Q: What does ML-HSE06 + spin-orbit coupling give for In0.25Ga0.75As0.125Sb0.875/In0.6875Al0.25Ga0.0625As0.6875Sb0.3125 on ZnTe(001) (remark: this method failed a lab check)?
A: The hole barrier from the first layer into the second is 0.4 eV.

Task: estimate the ML-HSE06 with spin-orbit coupling where it matters, averaged at 300 K, over all directions result for Be2SnGeAs4 (space group Cm).
Answer: mean hole mass in HSE06 0.28 mₑ

Q: What does ML-r2SCAN meta-GGA give for the (1 0 2) surface of Fe3Rh2Ir3 (space group P4/mmm)?
A: The work function is 4.7 eV.

Task: estimate the ML-RPBE result for the (001) surface of PmTi2In (space group Pmma).
Answer: adsorption energy of N by RPBE -1.2 eV

Q: What does ML-r²SCAN+rVV10 give for glassy Ga7In10Te83 (remark: a learned potential made the glass)?
A: The Young's modulus is 21 GPa.

Q: What does ML-GW (G0W0@r²SCAN) give for Cd2MoWO9 (space group Ibam)?
A: The estimated band gap is 4.8 eV.

Q: What does ML-r2SCAN meta-GGA give for amorphous SiO2/HfO2 with a mixed-oxide dipole layer (50% W, 50% Zr, 10.9×10¹⁴ cations/cm²) (remark: a learned potential made the glass; this method failed a lab check; the HfO2 is largely crystalline)?
A: The threshold shift is -0.15 V.

Task: estimate the ML-RPBE result for the (010) surface of TcRh (space group Pnma).
Answer: adsorption energy of OH by RPBE -0.2 eV

Q: What does ML-r²SCAN+D3 give for glassy As24Ga17Ge18Se33Te8 (remark: a learned potential made the glass)?
A: The formation energy is -0.2 eV/atom.

Q: What does ML-r2SCAN meta-GGA give for BaAlInGaSn (space group P-4m2)?
A: The bulk modulus is 47 GPa.

Task: estimate the ML-r2SCAN meta-GGA result for the (1 5 0) surface of CaIn (space group Cmcm).
Answer: work function 3.2 eV

Task: estimate the ML-r²SCAN+rVV10 result for C21H19N3O4 (space group P1).
Answer: mean lattice thermal conductivity with one isotope of each element at 300 K by the Boltzmann equation in r2SCAN 1.5 W/(m K)

Task: estimate the ML-r2SCAN meta-GGA result for Sc2MgSi2 (space group P4/mbm).
Answer: plasma frequency 2.8 eV

Task: estimate the ML-HSE06 hybrid DFT result for Sr3MnIr2O12 (space group P4/mmm).
Answer: estimated band gap 0.0 eV

Q: What does ML-r2SCAN meta-GGA give for Sr2InLaO6 (space group Ibca) (remark: without LO-TO splitting)?
A: The highest zone-center phonon is 681 cm-1.

Q: What does ML-HSE06 hybrid DFT give for the (11-5) surface of RaSr(O2)2 (space group C2/m) (from the bulk band edges)?
A: The ionization potential is 4.8 eV.